* Cu2Hg3Ga2S2Br6 (space group #2), (10-1) face: ML-r2SCAN meta-GGA ionisation energy 5.60 eV